Machine-learning estimates, not calculations

With ML-r2SCAN+rVV10, we obtain for monoclinic ZrSe₃(101) covered by fluorite-type PrH₂(110) (remark: this method failed a lab check: work of separation) a work of separation of 1.87 J/m^2.

Calculations on cubic ScPd₃(111) covered by tetragonal TiAl(001) with ML-r2SCAN+rVV10 yield a work of separation of 4.07 J/m^2.

Calculations on tetragonal PaAs₂(001) covered by AuCu3-type TmIn₃(100) with ML-r2SCAN+rVV10 yield a work of separation of 1.46 J/m^2.

Calculations on CrB-type NiB(010) covered by rhombohedral Ni₃Se₂(01-12) with ML-r2SCAN+rVV10 yield a work of separation of 1.1 J/m^2.